Crystal & Symmetry & Method & Static dielectric constant \\
\hline
GeO8Se2 & C2/c, no. 15 & ML-r2SCAN and r2SCAN+rVV10 & 5.6 \\